Q: What does ML-r²SCAN+rVV10 give for a neutral Sn monovacancy (V_Sn) in Lu₆ZrSnTe₉S₃ in Pnma, no. 62 (μ_Sn at the Sn-rich limit)?
A: The formation energy is 0.9 eV.

Task: estimate the ML-r2SCAN meta-GGA result for a neutral Gd monovacancy (V_Gd) in AlB2-type GdB₂ (μ_Gd at the Gd-rich limit).
Answer: formation energy 4.2 eV